ML-r2SCAN meta-GGA gives Pr4Th3Si2Ir4 (Pnma) (remark: 4f levels left out) an estimated band gap of 0.00 eV.

ML-HSE06 hybrid DFT gives KCuSeO₄ (No. 159) an estimated band gap of 3.23 eV.

ML-r2SCAN+rVV10 with HSE06 band edges gives a copper vacancy in Cu₂CdGeF₃S (No. 8) (remark: further charges may be stable) a trap level E_t − E_v (-1/0) of 0.28 eV.

ML-r2SCAN meta-GGA predicts that the diplatinum silicide–InAlAs₂(110) interface has an interface energy E_int of 0.68 J/m².

ML-HSE06 + spin-orbit coupling gives GaAs/GaAs0.9375Sb0.0625 on InP(001) (remark: this method failed a lab check) a conduction-band offset (GaAs₀.₉₃₇₅Sb₀.₀₆₂₅ minus GaAs) of -0.04 eV.

ML-r2SCAN meta-GGA gives a neutral copper vacancy in CuHgSe₂ (No. 53) (Cu-rich growth conditions) a defect formation enthalpy ΔH_f of 1.13 eV.

ML-r2SCAN meta-GGA predicts that K2Mg2AsP (P4mm) has a formation energy from the elements of -0.83 eV per atom.

ML-r2SCAN+rVV10 gives a-Zn₂₆.₃Sn₁₀.₄Ga₆.₅O₅₆.₈ (remark: a learned potential made the glass) a Young's modulus of 107 GPa.

ML-r2SCAN meta-GGA gives largely disordered Y₃Nb deposited on a-ZrO₂, with 7 interfacial O atoms per nm² (remark: a learned potential made the glass) an unrelaxed work of separation of 4.20 J/m².

ML-r2SCAN+rVV10 gives tin(100) bonded to aluminum phosphate (10−12) (berlinite structure) (remark: this method failed a lab check) an ideal work of separation (W_sep) of 0.28 J/m².

ML-HSE06 + spin-orbit coupling gives GaAs0.8125P0.1875/GaAs on Zn0.625Cd0.375Se(001) (remark: this method failed a lab check) a valence-band offset (GaAs₀.₈₁₂₅P₀.₁₈₇₅ minus GaAs) of -0.03 eV.

ML-r2SCAN meta-GGA predicts that a neutral silicon vacancy in CoNiSi₄ (No. 123) (Si-rich growth conditions) has a defect formation enthalpy ΔH_f of 2.11 eV.